Estimated by a model fitted to DFT

rhombohedral KNdTe$_{2}$(0001) with a CsCl-type TiRe(111) overlayer / ML-estimated r2SCAN+rVV10 (remark: this method failed a lab check: work of separation) / separation work: 0.8 J/m²
cubic BaZrO$_{3}$(110) with a cubic LiCl(100) overlayer / ML-estimated r2SCAN+rVV10 / separation work: 0.9 J/m²
NiAl(110) on top of La$_{2}$SiO$_{5}$(100) / ML-estimated r2SCAN+rVV10 (remark: this method failed a lab check: a work of adhesion's change between two substrates) / ideal work of separation (W$_{sep}$): 1 J/m²
tetragonal Ga$_{2}$AsP(100) [zincblende (110)] with a L12 TmIn$_{3}$(110) overlayer / ML-estimated r2SCAN+rVV10 (remark: this method failed a lab check: work of separation) / separation work: 1.4 J/m²
tetragonal TiAl$_{3}$(001) with a cubic NbN(100) overlayer / ML-estimated r2SCAN+rVV10 / separation work: 2.3 J/m²
tetragonal V$_{3}$B$_{2}$(110) with a tetragonal Ta$_{2}$Ni(211) overlayer / ML-estimated r2SCAN+rVV10 / separation work: 6.2 J/m²
orthorhombic Cu$_{3}$Ge(001) with an orthorhombic Pd$_{7}$Se$_{4}$(110) overlayer / ML-estimated r2SCAN+rVV10 / separation work: 2.2 J/m²
Fddd RuGa2(001) on R-3m TlErS2(0001) / ML-estimated r2SCAN+rVV10 / separation work: 0.6 J/m²
P6222 NbGe2(10-10) on C2/m TaAs2(20-1) / ML-estimated r2SCAN+rVV10 / separation work: 2.2 J/m²
Ce(111) on Nb2O5(100) (B-type pentoxide structure) / ML-estimated r2SCAN+rVV10 (remark: this method failed a lab check: a work of adhesion's change between two substrates) / ideal work of separation (W$_{sep}$): 2.7 J/m²
orthorhombic AuSn$_{4}$(001) with an α-Tl(10$\bar{1}$0) overlayer / ML-estimated r2SCAN+rVV10 / separation work: 1.1 J/m²
Ta(110) on top of corundum-type Ga$_{2}$O$_{3}$(11$\bar{2}$0) / ML-estimated r2SCAN+rVV10 (remark: this method failed a lab check: a work of adhesion's change between two substrates) / ideal work of separation (W$_{sep}$): 3.6 J/m²